Machine-learning estimates for possibly hypothetical materials:

a LaSi/GaN (10-10) Schottky contact was studied in ML-r²SCAN, where its interface energy E_int equals 0.5 J/m².
Within ML-r²SCAN, GaRu5Ti2B2 (space group P4/mbm) is found to have an estimated band gap of 0.0 eV.
Bi3InB2O9 (space group P21/c) was studied in ML-r²SCAN, where its average linear thermal expansion coefficient at 300 K equals 8 ×10⁻⁶ K⁻¹.
Within an ML model of the study of adsorption in HSE06 (starting from r²SCAN's structures), the (11-20) surface of HfCuGe (space group P-62m) is found to have a HSE06-calculated oxygen adsorption energy ΔE_O of -2.5 eV.
Cu7P12S9Cl7 (space group P63mc) (at 300 K) was studied in ML-r²SCAN, where its lattice thermal conductivity without isotope scattering equals 0.8 W/(m·K).
Within ML-RPBE, a (111)-oriented Ti3Mg surface (space group Pm-3m) is found to have a ΔE_N (RPBE) of -2.8 eV.
Fe3LaCa2O8 (space group Pmc21) was studied in ML-r²SCAN and HSE06, where its static relative permittivity equals 25.
Within ML-r²SCAN with HSE06's shift, a-(TiO2)0.447(PbO)0.376(Y2O3)0.176 (remark: a learned potential made the glass; this method failed a lab check) is found to have an estimated band gap energy by the Tauc method of 3.6 eV.